# Machine-learning estimates for real and hypothetical materials

ML-HSE06 hybrid DFT run on C7H5ClN4 (P-1) finished: predicted band gap = 4.09 eV